These calculated values have been blurred a little, so none is exact

With approximate DFT-HSE06, we obtain for Ge on Al's site next to Li on Al's site in wurtzite AlN (P63mc) (remark: at or just beyond a band edge in HSE06) a (-/3-) CTL above the VBM of 5.35 eV.

Calculations on the complex formed by an In substitutional and an In substitutional in Ge-I with approximate DFT-HSE06 yield a (-/2-) CTL above the VBM of 0.62 eV.

Calculations on the complex formed by a S dopant on an O site and the O self-interstitial in m-HfO2 with approximate DFT-HSE06 (remark: S_O–O_i(+6) has rearranged away from the named sites; S_O–O_i(+6) may not be converged; S_O–O_i(+4) has rearranged away from the named sites) yield a (6+/4+) CTL above the VBM of 0.84 eV.

Calculations on the complex formed by a B dopant on a Ga site and antisite Ga on the As sublattice in ZB GaAs with approximate DFT-HSE06 (remark: B_Ga–Ga_As can rearrange into a lower defect) yield a (0/-) CTL above the VBM of 0.19 eV.